Estimates, from a fitted model

# ML-estimated volume per atom [Å^3]; ML-estimated Debye temperature [kelvin]
Ba3AgNbSe6 | 29.3, 186
C12Cl10O | 17.80, 192
CsGdCl4 | 30.8, 173
NdGa3La4O12 | 14.15, 422
ScFS [P4/nmm] | 16.57, 461
CaB6H4N2O5 | 10.01, 482
VSiTi | 14.50, 515
LaY3ZnCu3O9 | 13.34, 397
BrC6H4IO | 14.60, 188
RbZnYP2O8 | 14.72, 377
CrH6C6O2N4 | 11.69, 325
Ba3TiGa6H7 | 16.64, 319
Rb5Nb2Cl9O4 | 26.1, 168
Ba5Si2SO12 | 16.71, 329
Ca2ZrF8(H2O)6 | 9.52, 382
RePClF3 | 18.87, 162